Predictions of a model fitted to DFT.

| formula | symmetry | functional | plasma frequency [eV] |
|---|---|---|---|
| Na9YCu4Ge12Pd20 | P4mm | ML-r2SCAN | 3.84 |